Approximate values from a learned model for real and hypothetical materials

With ML-r2SCAN, we obtain for HfSi2N4(0001) in P-3m1 an ionization energy of 6.58 eV.
Calculations on a Ru dopant on a Li site (Ru_Li) in Li4GeO4 in Cmcm with ML-r2SCAN with HSE06 band edges (remark: further charges may be stable) yield a transition level above valence band (+1/0) of 4.00 eV.